Approximate values: calculated results with some random noise added.

For reference, the approximate HSE metastable trap depth Ec − Et (0/+) for the (P_Si + S_O) complex in low quartz (silica) is 1.92 eV.
For the metastable trap depth Ec − Et (2+/3+) of the (As_N + N_i) complex in wurtzite gallium nitride (P6_3mc) (remark: As_N–N_i(+3) has rearranged away from the named sites), approximate HSE yields 1.2 eV.
Applied to the (S_As + Sn_Ga) complex in ZB gallium arsenide, approximate HSE gives the metastable trap depth Ec − Et (0/+) as 0.82 eV.
In this work, the metastable trap depth Ec − Et (4-/3-) for the (Zr_Hf + V_Hf) complex in monoclinic hafnium oxide (P2_1/c) (remark: Zr_Hf–v_Hf(-4) may not be converged) at the approximate HSE level is about 3.5 eV.
The metastable trap depth Ec − Et (2-/-) obtained with approximate HSE for the (N_O + V_La) complex in hexagonal lanthanum oxide is 2.63 eV.
Note that the approximate HSE metastable trap depth Ec − Et (2-/-) for Ga_Hf in ordered Hf0.5Zr0.5O2 (Pc, chemically ordered alloy) is 0.22 eV.
Approximate HSE | the (C_O + Mg_Hf) complex in hafnium oxide (HfO2) (Pca2_1) | metastable trap depth Ec − Et (4-/3-) | 2.5 eV
